Formula, Symmetry, Functional, Specific surface energy [J/m²]
C₂KO₆Sc(101̄1) surface, #156, ML-r²SCAN, 0.51
IrRe₃Sc₂(21̄1̄3) surface, #148, ML-r²SCAN, 2.69